Neural-network predictions

Compound	Theory	Remark	n-type barrier height [eV]
diamond(001)–PtSb interface	ML-r2SCAN with HSE06 band edges	this method failed a lab check	4.5
4H-SiC(0001)–ScAs interface	ML-r2SCAN with HSE06 band edges	this method failed a lab check	1.5
ZnSe(001)–VPd2 interface	ML-r2SCAN with HSE06 band edges	this method failed a lab check	1.2
GaN(10-10)–Hf2Ga3 interface	ML-r2SCAN with HSE06 band edges	this method failed a lab check	0.7